# Approximate values from a learned model for possibly hypothetical materials (not first-principles results)

WB2 (0001)/Al5C3N (0001) / ML-r²SCAN+rVV10 (remark: this method failed a lab check) / W_sep: 2.2 J m⁻²
Pt (100)/AlSb (111)B / ML-r²SCAN+rVV10 (remark: this method failed a lab check) / W_sep: 3.9 J m⁻²
SiO2 (101) [I-42d]/Co2B (110) / ML-r²SCAN+rVV10 (remark: this method failed a lab check) / W_sep: 2.5 J m⁻²
Ta (110)/GaF3 (10-14) / ML-r²SCAN+rVV10 (remark: this method failed a lab check) / W_sep: 2.3 J m⁻²
Ge (100)/WC (10-10) / ML-r²SCAN+rVV10 (remark: this method failed a lab check) / W_sep: 2.5 J m⁻²
Rh (100)/PdPTe3 (0001) [R-3] / ML-r²SCAN+rVV10 (remark: this method failed a lab check) / W_sep: 2.8 J m⁻²
Ta6S (001)/KLuS2 (0001), fit 2 / ML-r²SCAN+rVV10 (remark: this method failed a lab check) / W_sep: 0.4 J m⁻²
4H SiC(10-10) on P63mc BeO(10-10) / ML-r²SCAN+rVV10 (remark: this method failed a lab check) / W_sep: 1.2 J m⁻²
TaO2 (101)/WSe2 (0001) / ML-r²SCAN+rVV10 (remark: this method failed a lab check) / W_sep: 0.5 J m⁻²
R-3m KDyS2(10-14) on Fm-3m TaN(100) / ML-r²SCAN+rVV10 (remark: this method failed a lab check) / W_sep: 0.9 J m⁻²
SrO (100)/SrZnF4 (001) / ML-r²SCAN+rVV10 (remark: this method failed a lab check) / W_sep: 0.9 J m⁻²
C2/c BiO2(111) on P63mc ZnO(11-20) / ML-r²SCAN+rVV10 (remark: this method failed a lab check) / W_sep: 1.2 J m⁻²